Surrogate-model predictions

| formula | functional | remark | interfacial work of separation [J m-2] |
|---|---|---|---|
| Sc(0001) on Mo-ended Mo₃Si(110) | ML-r²SCAN+rVV10 | this method has passed no lab check, and failed one on pairs that react | 4.05 |
| cubic BN(100) covered by PaAs(100) | ML-r²SCAN+rVV10 | this method failed a lab check: work of separation | 2.34 |
| Pd₄Se(100) covered by ZrPtGe(101) | ML-r²SCAN+rVV10 | - | 3.85 |
| Ta₂C(011̄1) covered by SrMg(100) | ML-r²SCAN+rVV10 | - | 2.15 |
| InF₃(011̄2) covered by BiO₂(100) | ML-r²SCAN+rVV10 | - | 0.37 |
| CuCl(111)A covered by hexagonal C(0001) | ML-r²SCAN+rVV10 | this method failed a lab check: work of separation | 0.23 |
| MnS(100) covered by Bi₂Ru₂O₇(100) | ML-r²SCAN+rVV10 | this method failed a lab check: work of separation | 1.2 |
| Mo₂GaC(0001) covered by TiRe(110) | ML-r²SCAN+rVV10 | - | 5.9 |
| Ru(0001) on rutile-structured TiO₂(101) | ML-r²SCAN+rVV10 | this method failed a lab check: a work of adhesion's change between two substrates | 1.73 |
| I4mm BaSrTi2O6(100) [perovskite (110)] on F-43m SiGe(110) | ML-r²SCAN+rVV10 | - | 1.6 |
| NbC(100) covered by Ru₅Si₃(010) | ML-r²SCAN+rVV10 | - | 2.95 |
| Ag₂O(100) covered by PtAl(100) | ML-r²SCAN+rVV10 | this method failed a lab check: work of separation | 3.17 |
| BeSiN₂(010) covered by Au(110) | ML-r²SCAN+rVV10 | this method failed a lab check: work of separation | 1.38 |
| V₆Si₅(110) covered by LiTl(110) | ML-r²SCAN+rVV10 | - | 1.83 |
| P-43m Cu3TaS4(110) on Fddd BaAu2P4(001) | ML-r²SCAN+rVV10 | - | 0.89 |
| Fm-3m Al(100) on Im-3m Nb(110) | ML-r²SCAN+rVV10 | - | 4.09 |
| Li₂Se(110) covered by LaNi₂(110) | ML-r²SCAN+rVV10 | this method failed a lab check: work of separation | 0.95 |
| VNi₃(101) covered by CrO₂(100) | ML-r²SCAN+rVV10 | - | 3.35 |
| Zr₅Si₃(101̄0) covered by Ir(100) | ML-r²SCAN+rVV10 | - | 6.22 |
| TaTe₄(100) covered by Al(110) | ML-r²SCAN+rVV10 | - | 0.67 |
| NbAs(001) covered by ErMg(111) | ML-r²SCAN+rVV10 | - | 3.37 |
| In(101) on LiGaO₂(010) | ML-r²SCAN+rVV10 | this method failed a lab check: a work of adhesion's change between two substrates | 0.92 |
| RuAl(110) on baddeleyite-structured ZrO₂(001) | ML-r²SCAN+rVV10 | this method failed a lab check: a work of adhesion's change between two substrates | 1.81 |
| Ce(001) on MoN(101̄1) | ML-r²SCAN+rVV10 | this method has passed no lab check, and failed one on pairs that react | 3.59 |
| P42/mnm MoO2(101) on Pm-3m TiRe(110) | ML-r²SCAN+rVV10 | - | 3.86 |
| Pm-3m LaZn(110) on P-62m TaN(10-11) | ML-r²SCAN+rVV10 | - | 2.79 |
| PtF₄(110) covered by FeP₂(001) | ML-r²SCAN+rVV10 | - | 1.85 |
| Nb₅B₆(010) covered by Co₂MnSi(111) | ML-r²SCAN+rVV10 | - | 5.15 |
| TlSbTe₂(0001) covered by α-W(111) | ML-r²SCAN+rVV10 | this method failed a lab check: work of separation | 1.53 |
| R-3m Pt3Te4(0001) on P-31m PbSb2O6(10-11) | ML-r²SCAN+rVV10 | this method failed a lab check: work of separation | 0.39 |
| ScSe(100) covered by Ru₂Si(001) | ML-r²SCAN+rVV10 | - | 2.6 |
| NiSi(001) covered by Co₂FeAl(111) | ML-r²SCAN+rVV10 | - | 4.39 |